Estimates for ideal, clean interfaces

When I-42d CaGeN2(001) with a Fm-3m ScB12(100) overlayer is calculated with surrogate r²SCAN+rVV10 (remark: this method failed a lab check: work of separation), the interfacial work of separation is 3.6 J/m2.
When P4/nmm LaCuOSe(102) with a Fm-3m ZrO2(110) overlayer is calculated with surrogate r²SCAN+rVV10, the interfacial work of separation is 1.2 J/m2.